According to ML-r2SCAN, niobium platinum antimonide (Nb₆PtSb) (space group Pm3̄, cubic) has a permittivity at 633 nm (ε1) of -7.
According to ML-r2SCAN, Sr2PtCu2 (space group C2/c) has a permittivity at 633 nm (ε1) of -1.
At the ML-r2SCAN level, ZrAu3Zn2 (space group C2/m) shows a permittivity at 633 nm (ε1) of -3.
According to ML-r2SCAN, scandium niobium selenide (Sc₆NbSe₂) (space group P6̄2m, hexagonal) has a permittivity at 633 nm (ε1) of -3.
According to ML-r2SCAN, intermetallic Bi₂IrNi (space group P4/mmm, tetragonal) has a permittivity at 633 nm (ε1) of -5.
At the ML-r2SCAN level, Ca2LaNi4As2 (space group C2/m) shows a permittivity at 633 nm (ε1) of -1.
According to ML-r2SCAN, intermetallic La₃Cu₆Sn₁₀Ru₅ (space group Cmm2, orthorhombic) has a permittivity at 633 nm (ε1) of 5.
According to ML-r2SCAN, intermetallic LaCo₅ (space group P6/mmm, hexagonal) has a permittivity at 633 nm (ε1) of -5.
At the ML-r2SCAN level, ruthenium aluminum copper germanide (RuAlCuGe) (space group Pmma, orthorhombic) shows a permittivity at 633 nm (ε1) of 8.
At the ML-r2SCAN level, titanium niobium silicide (TiNb₂Si) (space group Cmcm, orthorhombic) shows a permittivity at 633 nm (ε1) of 0.
At the ML-r2SCAN level, intermetallic Mn₃Ir₂CuAu₃ (space group P6̄2m, hexagonal) shows a permittivity at 633 nm (ε1) of -2.
According to ML-r2SCAN, intermetallic Ba₂Pd₃GaAl₄ (space group P4̄m2, tetragonal) has a permittivity at 633 nm (ε1) of -11.